* La₃Mg₃Rh₂Ag [P6̄2m]: ML-r2SCAN ε″(633 nm) 19.0
* Sc3Zn2In [Cmmm]: ML-r2SCAN ε″(633 nm) 20.6